Machine-learning estimates, not calculations

estimated r²SCAN+rVV10 gives tetragonal WSi2(110) grown on tetragonal TiGa3(101) a work per unit area to separate the interface into two free surfaces of 3.22 J/m2.
estimated r²SCAN+rVV10 predicts that cubic Rb2Se(110) grown on tetragonal SmSF(001) has a work per unit area to separate the interface into two free surfaces of 0.36 J/m2.
estimated r²SCAN+rVV10 predicts that tetragonal ZrAl3(101) grown on orthorhombic Sr2PdO3(001) (remark: this method failed a lab check: work of separation) has a work per unit area to separate the interface into two free surfaces of 1.58 J/m2.
estimated r²SCAN+rVV10 gives Fm-3m InTe(100) on Fm-3m Al(100) a work per unit area to separate the interface into two free surfaces of 0.9 J/m2.
estimated r²SCAN+rVV10 gives Pd(111) on Li-ended LiAlO2(101) (γ-LiAlO2 structure) (remark: this method failed a lab check: a work of adhesion's change between two substrates) a reversible work per unit area to separate the interface into two free surfaces of 0.77 J/m2.
estimated r²SCAN+rVV10 gives Sb(0001) on a TiSi(001) substrate (remark: this method has passed no lab check, and failed one on pairs that react) a reversible work per unit area to separate the interface into two free surfaces of 1.02 J/m2.
estimated r²SCAN+rVV10 predicts that Fm-3m Ir(100) on Pnma IrSi(010) has a work per unit area to separate the interface into two free surfaces of 4.78 J/m2.
estimated r²SCAN+rVV10 gives orthorhombic BaPdS2(110) grown on rhombohedral AlF3(01-12) a work per unit area to separate the interface into two free surfaces of 0.33 J/m2.